Estimated by a model fitted to DFT

| formula | theory | remark | work of separation W_sep [J m⁻²] |
|---|---|---|---|
| Ta2N (10-10)/MgWO4 (110) stack | estimated r2SCAN+rVV10 | this method failed a lab check: work of separation | 2.01 |
| AlB2 (10-11)/Mg (0001) stack | estimated r2SCAN+rVV10 | - | 1.69 |
| Im-3m K(110) on Fm-3m BaF2(111) | estimated r2SCAN+rVV10 | this method failed a lab check: work of separation | 0.25 |
| MoSi2 (001)/SrF2 (110) stack | estimated r2SCAN+rVV10 | this method failed a lab check: work of separation | 0.56 |